Machine-learning estimates, not calculations

Calculations on the B_Al substitutional defect in the first coordination shell of the C-on-Al substitution in θ-Al2O3 (C2/m) with ML-predicted HSE06 (remark: shallow levels aren't counted) yield a transition level above valence band (-3/-4) of 6.47 eV.